Output of a DFT surrogate (not calculations)

According to an ML model of the study of a defect (r2SCAN+rVV10, against HSE06's band edges), Si on Se's site in P2Se3 (P21/c) (remark: further charges may be stable) has a defect's formation energy in mid-gap, under the growth that favours it of 2.28 eV.